{"compound": "Mg (10-10)–monolayer WSSe (Se side down) interface", "method": "ML-r2SCAN+rVV10", "unrelaxed W_sep [J m⁻²]": 0.43}
{"compound": "AuAl2 (111)–monolayer PtS2 interface", "method": "ML-r2SCAN+rVV10", "unrelaxed W_sep [J m⁻²]": 1.14}
{"compound": "VTe2–monolayer MoTe2 interface", "method": "ML-r2SCAN+rVV10", "unrelaxed W_sep [J m⁻²]": 0.31}
{"compound": "monolayer ZrSe2 on TiTe2", "method": "ML-r2SCAN+rVV10", "unrelaxed W_sep [J m⁻²]": 0.27}
{"compound": "PtTe–monolayer h-BN interface", "method": "ML-r2SCAN+rVV10", "unrelaxed W_sep [J m⁻²]": 0.26}
{"compound": "Td-WTe2–monolayer MoSe2 interface", "method": "ML-r2SCAN+rVV10", "unrelaxed W_sep [J m⁻²]": 0.27}
{"compound": "monolayer PtSe2 on Co(0001)", "method": "ML-r2SCAN+rVV10", "unrelaxed W_sep [J m⁻²]": 1.48}
{"compound": "VS2–monolayer TiS3 interface", "method": "ML-r2SCAN+rVV10", "unrelaxed W_sep [J m⁻²]": 0.31}
{"compound": "VN (100)–monolayer MoSSe (S side down) interface", "method": "ML-r2SCAN+rVV10", "unrelaxed W_sep [J m⁻²]": 0.72}
{"compound": "Co (0001)–monolayer SnO interface", "method": "ML-r2SCAN+rVV10", "unrelaxed W_sep [J m⁻²]": 1.58}
{"compound": "monolayer BiOCl on Y(10-10)", "method": "ML-r2SCAN+rVV10", "unrelaxed W_sep [J m⁻²]": 5.31}
{"compound": "In (101)–monolayer GaTe interface", "method": "ML-r2SCAN+rVV10", "unrelaxed W_sep [J m⁻²]": 0.34}
{"compound": "Sn (101)–monolayer HfSe2 interface", "method": "ML-r2SCAN+rVV10", "unrelaxed W_sep [J m⁻²]": 0.39}
{"compound": "Al (110)–monolayer PdSe2 interface", "method": "ML-r2SCAN+rVV10", "unrelaxed W_sep [J m⁻²]": 1.99}
{"compound": "TaN (110)–monolayer PdS2 interface", "method": "ML-r2SCAN+rVV10", "unrelaxed W_sep [J m⁻²]": 4.81}
{"compound": "Ru (10-10)–monolayer BiOCl interface", "method": "ML-r2SCAN+rVV10", "unrelaxed W_sep [J m⁻²]": 0.71}
{"compound": "Pd (111)–monolayer ZrNCl interface", "method": "ML-r2SCAN+rVV10", "unrelaxed W_sep [J m⁻²]": 0.49}
{"compound": "NiTe2–monolayer h-BN interface", "method": "ML-r2SCAN+rVV10", "unrelaxed W_sep [J m⁻²]": 0.25}
{"compound": "Al (100)–monolayer ZrS3 interface", "method": "ML-r2SCAN+rVV10", "unrelaxed W_sep [J m⁻²]": 0.70}
{"compound": "TaSe2–monolayer TiS3 interface", "method": "ML-r2SCAN+rVV10", "unrelaxed W_sep [J m⁻²]": 0.29}
{"compound": "monolayer MoSi2N4 on NiTe2", "method": "ML-r2SCAN+rVV10", "unrelaxed W_sep [J m⁻²]": 0.29}
{"compound": "As (0001)–monolayer BiOI interface", "method": "ML-r2SCAN+rVV10", "unrelaxed W_sep [J m⁻²]": 0.23}
{"compound": "As (01-12)–monolayer SnS interface", "method": "ML-r2SCAN+rVV10", "unrelaxed W_sep [J m⁻²]": 0.41}
{"compound": "Sn (100)–monolayer PbI2 interface", "method": "ML-r2SCAN+rVV10", "unrelaxed W_sep [J m⁻²]": 0.25}